Surrogate-model predictions

At the ML-estimated DFT-r2SCAN level, As migration by the vacancy mechanism in TaN (space group P-6m2) (WC-type, on Ta's site, paired with a vacancy of Ta) shows a migration barrier of 3.2 eV.
At the ML-DFT-HSE06 level, P on the O site neighboring C on the Al site in alpha-alumina (space group R3̄c) shows an Eb (EF at the VBM, positive means attraction) of 1.03 eV.
At the surrogate DFT-HSE06 level, a Cl interstitial defect neighboring C on the O site in bixbyite indium oxide (space group Ia3̄) shows an Eb (C_O⁺² + Clᵢ⁺¹ + 2 e⁻ → (C_O-Clᵢ)⁺¹, positive means attraction) of 0.73 eV.
According to ML-DFT-HSE06, Ta on the B site neighboring As on the B site in boron nitride (space group F4̄3m) has an Eb (As_B⁺¹ + Ta_B⁺¹ → (As_B-Ta_B)⁺², positive means attraction) of 0.54 eV.
According to surrogate DFT-r2SCAN, B hopping between interstitial positions in cadmium telluride (space group F4̄3m) (zinc-blende, q = -1) has a migration barrier of 0.77 eV.
At the ML-estimated DFT-HSE06 level, Si on N's site next to Ta on Al's site in wurtzite AlN (space group P63mc) (remark: shallow levels aren't counted) shows a (+1/+2) CTL below the CBM of 4.35 eV.
At the estimated DFT-HSE06 level, a N interstitial defect neighboring P on the Si site in β-silicon carbide (remark: shallow levels aren't counted) shows a (0/+1) CTL above the VBM of 1.21 eV.
At the ML-estimated DFT-HSE06 level, F on O's site next to La on Hf's site in monoclinic HfO2 (space group P21/c) (remark: shallow levels aren't counted) shows a (0/+1) CTL above the VBM of 0.51 eV.
According to surrogate DFT-HSE06, W on the La site neighboring S on the O site in rhombohedral lanthanum aluminate has an Eb (S_O⁰ + W_La⁻² + e⁻ → (S_O-W_La)⁻³, positive means attraction) of 1.17 eV.
At the surrogate DFT-HSE06 level, As on O's site next to a vacancy of Sn in rutile SnO2 (space group P42/mnm) (remark: shallow levels aren't counted) shows a (+4/+5) CTL above the VBM of 0.35 eV.
At the ML-DFT-HSE06 level, P on the O site neighboring C on the Si site in α-quartz silica (space group P3₂21) shows an Eb (C_Si⁰ + P_O⁻¹ → (C_Si-P_O)⁻¹, positive means attraction) of 1.58 eV.
At the ML-estimated DFT-HSE06 level, C on O's site next to interstitial vanadium (V, which isn't a vacancy) in beta-Ga2O3 (space group C2/m) (remark: shallow levels aren't counted) shows a (-1/0) CTL above the VBM of 4.01 eV.
At the ML-estimated DFT-HSE06 level, S on O's site next to interstitial F in wurtzite ZnO (space group P63mc) (remark: shallow levels aren't counted) shows a (+1/+3) CTL above the VBM of 0.35 eV.
According to surrogate DFT-HSE06, a S substitutional neighboring a Pd substitutional in diamond cubic silicon (space group Fd3̄m) (remark: shallow levels aren't counted) has a (0/+1) CTL above the VBM of 0.67 eV.
At the ML-DFT-HSE06 level, interstitial Fe next to interstitial Na in monoclinic ZrO2 (space group P21/c) (remark: shallow levels aren't counted) shows a (-1/0) CTL below the CBM of 0.25 eV.
According to ML-estimated DFT-r2SCAN, Ti-vacancy-assisted migration of Ti-site Li in titanium (space group P6₃/mmc) (hcp) has a migration barrier of 0.77 eV.
At the surrogate DFT-HSE06 level, Ti on the Ga site neighboring Te on the N site in α-gallium nitride (remark: shallow levels aren't counted) shows a (+1/+2) CTL above the VBM of 2.1 eV.
At the ML-predicted DFT-HSE06 level, Li on the Ge site neighboring Fe on the Ge site in alpha-quartz germanium dioxide (remark: shallow levels aren't counted) shows a (0/+1) CTL above the VBM of 1.27 eV.
According to surrogate DFT-HSE06, P on the Zr site neighboring La on the Zr site in HZO (space group Pc) (ordered alloy phase) has an Eb (neutral defects, positive means attraction) of 4.57 eV.
At the surrogate DFT-r2SCAN level, Zr migration by the interstitial mechanism in InP (space group F-43m) (zinc-blende, charge +2) shows a migration barrier of 1.49 eV.
At the surrogate DFT-HSE06 level, a Be interstitial defect neighboring Mg on the W site in 2H-tungsten disulfide (space group P6₃/mmc) (remark: shallow levels aren't counted) shows a (-2/-1) CTL above the VBM of 1.46 eV.
At the estimated DFT-HSE06 level, a Cl interstitial defect neighboring an O monovacancy in anatase titanium dioxide (space group I4₁/amd) shows an Eb (EF at midgap, positive means attraction) of 0.21 eV.
At the ML-DFT-HSE06 level, a Na interstitial defect neighboring Ga on the O site in hexagonal lanthanum oxide (remark: shallow levels aren't counted) shows a (-2/-1) CTL above the VBM of 4.51 eV.
At the ML-estimated DFT-HSE06 level, O-vacancy-assisted migration of O-site Cl in strontium titanate (space group I4/mcm) (tetragonal, q = +1) shows a migration barrier of 2.08 eV.
At the surrogate DFT-HSE06 level, Sn on the In site neighboring B on the Ga site in CuAu-I ordered InGaAs₂ (ordered alloy phase) shows an Eb (EF at the VBM, positive means attraction) of -0.04 eV.
At the ML-DFT-HSE06 level, a Cl interstitial defect neighboring Be on the Si site in sinoite (disilicon dinitride oxide) shows an Eb (Be_Si⁰ + Clᵢ⁺¹ → (Be_Si-Clᵢ)⁺¹, positive means attraction) of 2.07 eV.
According to ML-predicted DFT-HSE06, La on the Mg site neighboring Be on the Mg site in magnesium oxide (space group Fm3̄m) has an Eb (Be_Mg⁰ + La_Mg⁺¹ → (Be_Mg-La_Mg)⁺¹, positive means attraction) of 0.41 eV.
According to estimated DFT-HSE06, B on W's site next to a vacancy of Se in 2H-WSe2 (space group P63/mmc) (remark: shallow levels aren't counted) has a (-3/-2) CTL above the VBM of 1.32 eV.
According to ML-DFT-HSE06, a F interstitial defect neighboring a B substitutional in diamond-cubic germanium (space group Fd3̄m) has an Eb (B_Ge⁻¹ + Fᵢ⁺¹ → (B_Ge-Fᵢ)⁰, positive means attraction) of 0.72 eV.
According to surrogate DFT-HSE06, Ga on the Y site neighboring F on the O site in cubic yttrium oxide (space group Ia3̄) (remark: shallow levels aren't counted) has a (-2/-1) CTL above the VBM of 5.62 eV.
At the estimated DFT-HSE06 level, Ca on F's site next to Cd on Ca's site in CaF2 (space group Fm-3m) shows an Eb (Ca_F⁻¹ + Cd_Ca⁻² → (Ca_F-Cd_Ca)⁻³, positive means attraction) of 0.52 eV.
At the ML-estimated DFT-HSE06 level, P on the O site neighboring Cd on the In site in IGZO (space group P2/m) (ordered alloy phase) (remark: shallow levels aren't counted) shows a (-1/0) CTL below the CBM of 0.62 eV.